According to ML-r²SCAN+U, KGe2V3O9 [P6_3/mmc, #194] has a mdh* of 14 m_0. At the ML-r²SCAN+rVV10 level, Tl9Bi2PS9 [P3m1, #156] shows a mdh* of 2.0 m_0. At the ML-r²SCAN+rVV10 level, C3H16Bi2N2O8 [C2/c, #15] shows a mdh* of 7 m_0. According to ML-r²SCAN+rVV10, CaGeTe2 [P4/nmm, #129] has a mdh* of 0.8 m_0. At the ML-r²SCAN level, Y2Ge(NO4)2(N2O7) [P2_12_12, #18] shows a mdh* of 13 m_0. At the ML-r²SCAN+U level, InAsO4 [Cmcm, #63] shows a mdh* of 2.8 m_0. According to ML-r²SCAN+rVV10, Sn(OH)Cl3·3H2O [P2_1/c, #14] has a mdh* of 11 m_0. According to ML-r²SCAN, Ba3Zn5Gd2O11 [F-43m] has a mdh* of 6 m_0. At the ML-r²SCAN+rVV10 level, V7H4Cl4FGaO [P2_1/m, #11] shows a mdh* of 8 m_0. At the ML-r²SCAN+rVV10 level, Ca2BaO2I2 [I4/mmm, #139] shows a mdh* of 3.2 m_0. According to ML-r²SCAN+rVV10, CrP26H18S10O7 [P-1, #2] has a mdh* of 7 m_0. According to ML-r²SCAN+U+rVV10, YInCl6 [P212121] has a mdh* of 9 m_0. According to ML-r²SCAN, Ba3Bi2O6 [I4/mmm, #139] has a mdh* of 0.7 m_0. At the ML-r²SCAN+U level, Sr2VO4 [Pna21] shows a mdh* of 12 m_0. According to ML-r²SCAN, NaSrYH6 [P-6, #174] has a mdh* of 3.3 m_0. At the ML-r²SCAN+rVV10 level, CaAg2(CO3)2 [R3] shows a mdh* of 12 m_0. At the ML-r²SCAN level, ScSiBO5 [P3121] shows a mdh* of 5 m_0. At the ML-r²SCAN+U+rVV10 level, YCl3 [C2/m, #12] shows a mdh* of 4 m_0. According to ML-r²SCAN+U, MgV3(As2O7)2 [P2_1/c, #14] has a mdh* of 8 m_0. At the ML-r²SCAN+rVV10 level, C6H8N10O10 [P-1, #2] shows a mdh* of 9 m_0. At the ML-r²SCAN+rVV10 level, Tl2PbCl6 [P4_2/mnm, #136] shows a mdh* of 1.8 m_0. According to ML-r²SCAN+U, NaCoF4 [P-1] has a mdh* of 19 m_0. At the ML-r²SCAN level, PrNaSe2 [P2_1/c, #14] shows a mdh* of 1.1 m_0. According to ML-r²SCAN+rVV10, Cs2RbOCl [Cmcm, #63] has a mdh* of 7 m_0. At the ML-r²SCAN+U level, Cs6Cr2Fe7 [P2_1/c, #14] shows a mdh* of 6 m_0. At the ML-r²SCAN+rVV10 level, CsMnGa2Sn2Cl9 [P2_1/m, #11] shows a mdh* of 4 m_0. According to ML-r²SCAN, NaTiMn7Po4Ge2 [C2/c, #15] has a mdh* of 2.1 m_0. At the ML-r²SCAN level, CsZn2Ni2N3 [Pnn2, #34] shows a mdh* of 3.6 m_0. According to ML-r²SCAN, SrPt2S3 [Cmc2_1, #36] has a mdh* of 1.6 m_0. At the ML-r²SCAN+rVV10 level, C7H7Br2AuNO [P-1, #2] shows a mdh* of 7 m_0. According to ML-r²SCAN+rVV10, Ag4OsCl5 [R3m] has a mdh* of 5 m_0. According to ML-r²SCAN, HgHBr [P2_1/c, #14] has a mdh* of 1.9 m_0.